# Estimates from a network trained on simulations for materials that may not exist (not first-principles results)

We ran an ML model of the study of adsorption in HSE06+D4 (starting from r2SCAN's structures) on the (110) surface of Sc4In3Si (space group Pmm2) and found that its energy of adsorption of CO from the D4-corrected HSE06 hybrid functional is -1.94 eV.